Estimates, from a fitted model

Columns: ML-estimated high-frequency permittivity; ML-estimated tensile modulus [GPa]
Cs6Co3Bi4I6Cl18: 3.68, 18.0
ordered Sr4Br2.5Cl0.5N5: 3.75, 55
NaBr0.98Cl0.02: 2.58, 28.3
BeSe0.85S0.15: 5.5, 133
FeLiO9P3 (space group P-1, no. 2): 2.67, 91
F3NaV: 2.08, 78
LiNbO5Te: 4.52, 83
iodine(III) fluoride: 2.93, 22.8
Bi4I2Se5: 12.9, 33.3
O4TeZn: 3.92, 191
La2O5Zr: 4.22, 163
Cs0.98H0.02IO3: 3.26, 31.4
GaN2NaSr: 4.95, 137
Sn0.98Cr0.02Te: 43.8, 59
CaCsLi6N3: 4.58, 59
Ca3N7Sb3: 6.2, 147
C0.05Zr0.95Br3.1: 7.2, 21.7